Estimated by a model fitted to DFT

{"formula": "rutile GeO2", "sg": "P42/mnm", "case": "Nb_Ge-Y_Ge pair", "xc": "ML-estimated HSE06", "binding energy (positive if they attract) (between neutral defects) [eV]": 3.8}
{"formula": "rhombohedral LaAlO3", "case": "Mg on La's site next to interstitial H", "xc": "ML-HSE06", "binding energy of the 0 complex [eV]": 0.84}
{"formula": "2H-WSe2", "sg": "P63/mmc", "case": "vacancy of W next to interstitial vanadium (V, which isn't a vacancy)", "xc": "ML-HSE06", "association energy for v(W)[1-] + vanadiumᵢ[1+] ⇌ (v(W)–vanadiumᵢ)[0] (isolated defects minus complex) [eV]": 2.51}
{"formula": "2H-WS2", "sg": "P63/mmc", "case": "substitutional Ca on the W site as a nearest neighbour of the As-on-W substitution", "xc": "ML-predicted HSE06", "remark": "shallow levels aren't counted", "transition level above valence band (-1/-2) [eV]": 0.77}
{"formula": "zircon-type hafnium(IV) silicate", "case": "vanadium in an interstitial position adjacent to a zirconium substitutional on silicon", "xc": "surrogate hybrid DFT (HSE06)", "binding energy (positive if they attract) (Zr_Si(0) + vanadium_i(+2) → Zr_Si–vanadium_i(+2)) [eV]": 0.35}
{"formula": "zinc-blende InP", "sg": "F-43m", "case": "Ca on In's site next to interstitial vanadium (V, which isn't a vacancy)", "xc": "ML-predicted HSE", "remark": "shallow levels aren't counted", "transition level below conduction band (+2/+1) [eV]": 0.67}
{"formula": "wurtzite GaN", "case": "Mg_Ga-Sb_Ga complex", "xc": "estimated HSE06", "binding energy evaluated at mid-gap [eV]": 0.9}
{"formula": "bulk 2H-MoS2", "case": "S_Mo substitution paired with substitutional selenium on the sulfur sublattice", "xc": "ML-estimated HSE06", "remark": "shallow levels aren't counted", "transition level above valence band (0/-1) [eV]": 0.87}
{"formula": "Y2O3", "case": "mobile interstitial Hf carrying total charge +4, bixbyite", "xc": "estimated r2SCAN", "migration energy [eV]": 2.07}
{"formula": "3C-SiC", "case": "nearest-neighbor pair of Zn replacing a C atom and In on the C site", "xc": "surrogate HSE06", "binding energy (positive if they attract) (In_C(-1) + Zn_C(-1) → In_C–Zn_C(-2)) [eV]": 0.43}
{"formula": "HfZrO4", "sg": "Pc", "case": "Fe_i^+1, ordered ferroelectric", "xc": "ML-estimated HSE06", "migration barrier [eV]": 1.94}
{"formula": "monoclinic ZrO2", "case": "lithium atom occupying a zirconium site next to scandium on the zirconium site", "xc": "ML-predicted HSE06", "binding energy of the 0 complex [eV]": 0.76}
{"formula": "zinc-blende GaP", "case": "complex of Mg replacing a Ga atom and a Na atom at an interstitial site", "xc": "ML-estimated HSE06", "neutral-state association energy [eV]": 2.72}
{"formula": "diamond-cubic Ge", "sg": "Fd-3m", "case": "K on Ge's site next to interstitial Cr", "xc": "ML-estimated HSE06", "binding energy (positive if they attract) (K_Ge(-2) + Cr_i(+1) → K_Ge–Cr_i(-1)) [eV]": 1.64}
{"formula": "InGaZnO4", "sg": "P2/m", "case": "complex of an iron atom at an interstitial site and an iron interstitial, an ordered alloy", "xc": "surrogate HSE06", "binding energy (positive if they attract) (Fe_i(+1) + Fe_i(+1) → Fe_i–Fe_i(+2)) [eV]": 0.11}
{"formula": "monoclinic HfO2", "case": "B replacing a Hf atom next to a Cu atom at an interstitial site", "xc": "estimated HSE06", "binding energy of the neutral pair [eV]": 5.68}
{"formula": "cubic Sc2O3", "sg": "Ia-3", "case": "Ca atom occupying a Sc site paired with Cl in place of one O atom", "xc": "ML-predicted HSE06", "energy gain upon Ca_Sc(-1) + Cl_O(0) → Ca_Sc–Cl_O(-1) [eV]": 0.37}
{"formula": "wurtzite AlN", "case": "interstitial P atom in charge state +5", "xc": "ML-predicted r2SCAN", "migration enthalpy [eV]": 3}
{"formula": "hexagonal La2O3", "sg": "P-3m1", "case": "Hf on the La sublattice and the C_La substitutional defect side by side", "xc": "ML-predicted HSE06", "binding energy for C_La(-4) + Hf_La(+1) → C_La–Hf_La(-3) [eV]": 1.04}
{"formula": "Ga2O3", "case": "interstitial Fe atoms carrying total charge +4, β-phase", "xc": "ML-r2SCAN", "long-range migration barrier [eV]": 0.74}
{"formula": "YF3", "case": "mobile interstitial Ga carrying total charge +3, orthorhombic", "xc": "ML-estimated r2SCAN", "diffusion barrier [eV]": 1.59}
{"formula": "CaF2", "case": "interstitial Si atoms [+4], fluorite-type", "xc": "ML-r2SCAN", "migration barrier [eV]": 2.45}
{"formula": "bixbyite In2O3", "case": "O-site P with an adjacent O vacancy in charge state +1", "xc": "estimated r2SCAN", "hopping barrier for long-range diffusion [eV]": 2.2}
{"formula": "BN", "sg": "F-43m", "case": "interstitial gold diffusion, zinc-blende, charge +1", "xc": "ML-HSE06", "migration barrier [eV]": 1.33}
{"formula": "SnO2", "sg": "P42/mnm", "case": "Ti(i) [+2], rutile", "xc": "ML-predicted r2SCAN", "migration barrier [eV]": 1.05}
{"formula": "wurtzite ZnO", "sg": "P63mc", "case": "As on Zn's site next to In on Zn's site", "xc": "estimated HSE06", "remark": "shallow levels aren't counted", "ε(+3/+2) − E_V [eV]": 0.92}
{"formula": "rock-salt MgO", "case": "C on O's site next to Ga on Mg's site", "xc": "surrogate HSE06", "binding energy in the neutral charge state [eV]": 4}
{"formula": "Co", "case": "S_Co-V_Co pair, hcp", "xc": "surrogate r2SCAN", "diffusion barrier [eV]": 0.82}
{"formula": "silicon", "case": "Zr substituting Si and migrating via a Si vacancy with charge -1", "xc": "ML-r2SCAN", "migration barrier [eV]": 2.22}
{"formula": "ZrSiO4", "sg": "I41/amd", "case": "interstitial Se atoms in the +1 charge state, zircon-type", "xc": "estimated r2SCAN", "migration barrier [eV]": 0.57}
{"formula": "cubic GaAs", "case": "nearest-neighbour configuration of the F_As substitutional defect and the B-on-Ga substitution", "xc": "estimated HSE06", "remark": "shallow levels aren't counted", "transition level for +2/0 relative to the VBM [eV]": 0.69}
{"formula": "ZnS", "case": "Zr(i)^+4, zinc-blende", "xc": "ML-estimated r2SCAN", "activation energy for migration [eV]": 1.82}